A fitted model's guesses for real and hypothetical materials (not calculations).

HoOs2B2 (Fddd, #70)
functional: ML-r2SCAN
remark: 4f levels left out
predicted band gap: 0.00 eV